Surrogate-model predictions (not first-principles results).

According to ML-DFT-r2SCAN, melt-quenched amorphous Si–Sc–O–N (29.8 at.% Si, 7 at.% Sc, 49.3 at.% O and 13.9 at.% N) (remark: a learned potential made the glass) has a formation energy of -2.57 eV per atom.

At the ML-r2SCAN+D3 level, melt-quenched amorphous AsSbSe (atomic ratio As:Sb:Se = 7:17:76) (remark: a learned potential made the glass) shows a formation energy of -0.02 eV per atom.

According to ML-r2SCAN+D3, melt-quenched amorphous AsSbTe (atomic ratio As:Sb:Te = 35:24:41) (remark: a learned potential made the glass) has a formation energy of 0.07 eV per atom.

At the ML-r2SCAN+D3 level, amorphous As51Ge9Te40 (remark: a learned potential made the glass) shows a formation energy of 0.11 eV per atom.

At the ML-r2SCAN+D3 level, amorphous Si20Ge12Se68 (remark: a learned potential made the glass) shows a formation energy of -0.30 eV per atom.

At the ML-DFT-r2SCAN level, amorphous Si75La25 oxynitride with 33% N (remark: a learned potential made the glass) shows a formation energy of -2.46 eV per atom.

According to ML-r2SCAN+D3, melt-quenched amorphous GaSiS (atomic ratio Ga:Si:S = 10:14:76) (remark: a learned potential made the glass) has a formation energy of -0.36 eV per atom.

According to ML-r2SCAN+D3, amorphous Sb19Si16Te49Se16 (remark: a learned potential made the glass) has a formation energy of -0.07 eV per atom.

At the ML-r2SCAN+D3 level, amorphous Ge43Sb18Ga6Se33 (remark: a learned potential made the glass) shows a formation energy of -0.09 eV per atom.

According to ML-r2SCAN+D3, melt-quenched amorphous GeSbSeS (atomic ratio Ge:Sb:Se:S = 22:11:50:17) (remark: a learned potential made the glass) has a formation energy of -0.20 eV per atom.

According to ML-DFT-r2SCAN, melt-quenched amorphous Ge–O–N (37.1 at.% Ge, 40.3 at.% O and 22.6 at.% N) (remark: a learned potential made the glass) has a formation energy of -1.47 eV per atom.

At the ML-DFT-r2SCAN level, amorphous As50Ti39Sr11 oxynitride with 9% N (remark: a learned potential made the glass) shows a formation energy of -2.32 eV per atom.

According to ML-r2SCAN+D3, melt-quenched amorphous GeSbSeS (atomic ratio Ge:Sb:Se:S = 25:24:35:16) (remark: a learned potential made the glass) has a formation energy of -0.13 eV per atom.

At the ML-DFT-r2SCAN level, melt-quenched amorphous Y–Al–Si–Ti–O (14.7 at.% Y, 10.9 at.% Al, 7.9 at.% Si, 4.1 at.% Ti and 62.4 at.% O) (remark: a learned potential made the glass) shows a formation energy of -3.37 eV per atom.

At the ML-DFT-r2SCAN level, amorphous Si58La34Y8 oxynitride with 6% N (remark: a learned potential made the glass) shows a formation energy of -3.17 eV per atom.

According to ML-DFT-r2SCAN, melt-quenched amorphous Si–Ta–Al–O–N (25.1 at.% Si, 7.4 at.% Ta, 1.4 at.% Al, 56.9 at.% O and 9.3 at.% N) (remark: a learned potential made the glass) has a formation energy of -2.60 eV per atom.